crystal & space group & case & method & remark & result \\
\hline
amorphous SiO2/HfO2 stack with an oxide layer whose cations are 75% samarium and 25% tungsten & - & - & ML-DFT (r2SCAN) & a learned potential made the glass; this method failed a lab check; the HfO2 is largely crystalline & ΔVt -0.36 V \\
rhombohedral MoS2(0001)/cubic CdSe(111)A heterointerface & - & - & ML-r2SCAN+rVV10 with HSE06 band edges & - & hole barrier from MoS2 into CdSe -0.2 eV \\
InP/In0.6875Al0.3125As0.75Sb0.25 heterostructure, strained to GaSb (001) & - & - & ML-HSE06 + SOC & this method failed a lab check & hole barrier from InP into In0.6875Al0.3125As0.75Sb0.25 -0.3 eV \\
V6MnCa (110) & Pm-3, #200 & - & ML-DFT (r2SCAN) & - & surface energy 1.8 J/m2 \\
amorphous In41Ga26Si17Zn16 oxide & - & - & ML-r2SCAN with HSE06's shift & a learned potential made the glass; this method failed a lab check & predicted E_Tauc 2.8 eV \\
Hf2N2S & P3, #143 & - & ML-DFT (r2SCAN) & without LO-TO splitting & ω_max(Γ) 672 cm⁻¹ \\
BaGe2As2 & P4_2mc, #105 & - & ML-r2SCAN+rVV10 & - & valence-band hole effective mass 0.28 m0 \\
Pb10Cu5O17 (1-10) & P-1, #2 & - & ML-DFT (r2SCAN) & - & surface energy 0.4 J/m2 \\
Bi3O4Cl & C2/c, #15 & interstitial H, in the growth that favours it most & ML-r2SCAN with HSE06 band edges & further charges may be stable & defect formation energy with EF halfway between the VBM and CBM 0.1 eV \\
TmN(100)/Cu2O(110) heterointerface, coincidence cell 2 & - & - & ML-r2SCAN+rVV10 with HSE06 band edges & 4f levels left out & hole barrier from TmN into Cu2O 0.4 eV \\
Ca3Sb2O6 & C2/m & (10-1) surface & ML-DFT (r2SCAN) & - & valence band maximum below the vacuum level 4.4 eV \\
LiFe2Te6Ir2Rh3 & C2, #5 & - & ML-r2SCAN+rVV10 & - & shear modulus μ 35 GPa \\
VGeSbO6 & P42nm & - & ML-r2SCAN+U & without LO-TO splitting & ω_max(Γ) 801 cm⁻¹ \\
Zr2Be4RuPtO12 & P2_1/m, #11 & - & ML-hybrid DFT (HSE06) & without LO-TO splitting & ω_max(Γ) 934 cm⁻¹ \\
a-Zn0.58Si0.42Ox & - & - & ML-r2SCAN+rVV10 & a learned potential made the glass & formation energy -2.3 eV/atom \\
PH13C15SNF & P-1, #2 & - & ML-hybrid DFT (HSE06) & - & predicted Eg 3.9 eV \\
C12H17IO3 & P-1, #2 & - & ML-r2SCAN+rVV10 & - & electron effective mass m* 7 m0 \\
a-Ni–B–N (78 at.% Ni, 11 at.% B and 11 at.% N, 3.281 g/cc) & - & - & ML-r2SCAN+rVV10 & a learned potential made the glass & formation energy 0.3 eV/atom \\
Hf2Au contact on β-Ga2O3(-201) & - & - & ML-r2SCAN with HSE06 band edges & this method failed a lab check & electron barrier height -0.3 eV \\
KW7C12 (0001) & P-31m, #162 & - & ML-r2SCAN+rVV10 & - & electron work function 2.1 eV \\
AlO(SO4)·H2O & P212121 & (101) surface, from the bulk band edges & ML-hybrid DFT (HSE06) & - & valence band maximum below the vacuum level 9.7 eV \\
amorphous Si51Zn34Fe15 oxide & - & - & ML-r2SCAN+rVV10 & a learned potential made the glass & E 71 GPa \\
SrBe2Zn8Ni2S13 & I-4m2, #119 & - & ML-DFT (r2SCAN) & - & predicted Eg 0.6 eV \\
LiSc4Pt4 & I4/mmm, #139 & - & ML-DFT (r2SCAN) & - & plasma energy 4.1 eV \\
CdAl4P4Se & R3m, #160 & - & ML-DFT (r2SCAN) & - & valence-band hole effective mass 0.8 m0 \\
Ba2BeN2 (010) & Ibam, #72 & - & ML-r2SCAN+rVV10 & - & valence band maximum below the vacuum level 1.6 eV \\
SbScO4 & P2/c, #13 & - & ML-DFT (r2SCAN) & - & r2SCAN high-frequency relative permittivity 4.1 \\
Ga0.8125In0.1875P/In0.1875Al0.8125As0.4375P0.5625 heterostructure, strained to MgS (110) & - & - & ML-HSE06 + SOC & this method failed a lab check & hole barrier from In0.1875Ga0.8125P into In0.1875Al0.8125As0.4375P0.5625 0.3 eV \\
ZnO & Fm-3m, #225 & Sm dopant on a Zn site & ML-r2SCAN with HSE06 band edges & further charges may be stable; 4f levels left out & donor level (0/1+) above Ev 2.6 eV \\
GaAs/Ge0.1875Si0.8125 heterostructure, strained to GaAs (001) & - & - & ML-HSE06 + SOC & this method failed a lab check & hole barrier from GaAs into Si0.8125Ge0.1875 0.0 eV \\
a-In0.46B0.25Si0.16Zr0.13Ox & - & - & ML-r2SCAN+rVV10 & a learned potential made the glass & E 90 GPa \\
In2(CO3)3 & R32, #155 & - & ML-r2SCAN+D4 & - & compression modulus 77 GPa \\